Predictions of a model fitted to DFT for materials that may not exist (not calculations)

With ML-r2SCAN+rVV10, we obtain for a-As–Sb–Te–Se (17 at.% As, 6 at.% Sb, 32 at.% Te and 45 at.% Se) (remark: a learned potential made the glass) an E_form of 0.02 eV per atom.
Calculations on monolayer SnO on Cu(100) with ML-r2SCAN+rVV10 yield an unrelaxed work of adhesion of 1.24 J m-2.
With an ML model of the study of adsorption in HSE06+D4 (starting from r2SCAN's structures), we obtain for a (021) slab of La-Ti-Cu compound La3Ti3Cu (Cmcm) a hydrogen adsorption energy E_ads at the HSE06-D4 level of -1.13 eV.
With ML-r2SCAN meta-GGA, we obtain for AgBiGe2O6 (C2/c) an E_f of -1.40 eV per atom.
Calculations on the In(101) (I4/mmm)/In2Si2O7(110) (C2/m) contact with ML-r2SCAN+rVV10 with HSE06 band edges (remark: this method failed a lab check) yield an electron injection barrier of 0.78 eV.
Calculations on a-Mg–Se–S (35 at.% Mg, 46 at.% Se and 19 at.% S) with ML-r2SCAN meta-GGA (remark: a learned potential made the glass) yield a static dielectric constant ε0 of 10.6.
With ML-r2SCAN+rVV10, we obtain for ZnPbTaSb (zinc lead tantalum antimonide) (R3m) a bulk modulus B of 78 GPa.
Calculations on the Pd_Ba defect in Ba2ZrTiO6 (barium zirconium titanium oxide) (Fm-3m) with ML-r2SCAN with HSE06 band edges (remark: further charges may be stable) yield a (+1/0) defect level above the top of the valence band of 1.17 eV.
With ML-r2SCAN meta-GGA, we obtain for a-Si0.5Sc0.21Mg0.2Sr0.09Ox (remark: a learned potential made the glass) an E_form of -3.14 eV per atom.
Calculations on a (110) slab of BeSiN2 (beryllium silicon nitride) (I-42d) with ML-r2SCAN+rVV10 yield a valence band maximum below the vacuum level of 6.41 eV.
With ML-HSE06 hybrid DFT, we obtain for C2H2F3NO (P2_12_12_1) a predicted electronic band gap of 6.95 eV.
Calculations on the Li-Nb-Co-Al compound LiNbCoAl (F-43m) with ML-HSE06 hybrid DFT yield a predicted electronic band gap of 1.09 eV.